Note: every value here is a machine-learned estimate of the named method's result; none was calculated or measured. Some random noise has been added.

The estimated r2SCAN functional places the best-site segregation energy (interface minus semiconductor interior) for one O atom in an interstitial position in the interfacial region of Al/Ge(001) (remark: an idealized interface) at about -2.6 eV.
For a system consisting of one P atom in place of a host Si atom at the interface of PdSn on Si(111) (remark: an idealized interface), the estimated r2SCAN dopant segregation energy (best interface site relative to the semiconductor interior, negative if the interface is preferred) is -0.79 eV.
In this work, the bulk-to-interface segregation energy for interstitial C at the boundary between Si(110) and a film of Lu (remark: an idealized interface) at the estimated r2SCAN level is about -3.08 eV.
With estimated r2SCAN, the best-site segregation energy for amorphous La2O3 on Si(001) with an extra Al atom between lattice sites at the interface (remark: an idealized interface; a learned potential made the glass) is -2.6 eV.
Within the estimated r2SCAN approximation, the dopant segregation energy (positive if the dopant prefers the semiconductor interior to every interface site) for IrGe on SiGe(110) with one F atom in an interstitial position at the interface (remark: an idealized interface) takes the value -0.95 eV.
Checked the estimated r2SCAN segregation energy for the La5Si3/Ge(111) heterointerface hosting H at an interstitial site (remark: an idealized interface) and got about -1.27 eV.
Next is an interface between amorphous Al2Mg2O5 and Si(001) containing an extra Cr atom between lattice sites (remark: an idealized interface; a learned potential made the glass), where estimated r2SCAN puts the dopant segregation energy at 0.4 eV.
Property: dopant segregation energy (best interface site relative to the semiconductor interior, negative if the interface is preferred); system: one O atom in an interstitial position at an interface site in the La (fcc)/SiGe(110) stack (remark: an idealized interface); estimated r2SCAN value: about -3.0 eV.
For Ga on a host lattice site sitting between the NbGe2 film and the Si(001) surface (remark: an idealized interface), the interfacial segregation energy (energy at the preferred interface site, taking the semiconductor interior as zero) expected from estimated r2SCAN is -1.1 eV.
We report the estimated r2SCAN interface segregation energy (referenced to the dopant inside the semiconductor, negative if the best interface site attracts it) for substitutional In on the Si site at the junction of Os and SiGe(001) (remark: an idealized interface) as -0.9 eV.
If you need the segregation energy (final minus initial energy as the dopant leaves the semiconductor interior for the best interface site) for one Mo atom in an interstitial position where TiSe meets Si(001) (remark: an idealized interface), estimated r2SCAN gives about -1.12 eV.
Within the estimated r2SCAN approximation, the interface segregation energy (lowest-energy interface site minus semiconductor bulk site) for amorphous La2O3 on Si(001) with one Au atom in an interstitial position at the interface (remark: an idealized interface; a learned potential made the glass) takes the value -0.8 eV.
System: the Ag interstitial at the plane of contact between V4As3 and Si(111) (remark: an idealized interface); functional: estimated r2SCAN; segregation energy (negative when the best interface site is more stable than a site inside the semiconductor): -1.37 eV.
